Surrogate-model predictions

[ML-predicted HSE06] zinc-blende ZnSe, complex of a F_Se substitution and a Sn_Zn substitution: binding energy (attraction positive) for F_Se(+1) + Sn_Zn(+2) → F_Se–Sn_Zn(+3) = -0.6 eV
[ML-predicted HSE06] zinc-blende GaAs, substitutional Cu on the Ga sublattice beside Al in place of one Ga atom: binding energy (positive if they attract) (Al_Ga(0) + Cu_Ga(-2) → Al_Ga–Cu_Ga(-2)) = 0 eV
[ML-estimated r2SCAN] MgO, mobile interstitial Pt with charge 0, rock-salt: migration barrier = 0.75 eV
[ML-estimated HSE06] diamond-cubic Ge, nearest-neighbour configuration of an extra Cu atom between lattice sites and Ag on the Ge sublattice (remark: shallow levels aren't counted): 0/-1 thermodynamic level (from VBM) = 0.36 eV